Task: estimate the ML-r2SCAN result for the (1 0 0) face of UAg₂Rb₂Te₄ (space group C2/m, No. 12).
Answer: surface formation energy 0.28 J m-2

Task: estimate the ML-r2SCAN+rVV10 with HSE06 band edges result for RuAl(110) on top of α-silicon nitride-structured Si₃N₄(0001).
Answer: n-type Schottky barrier height 3.99 eV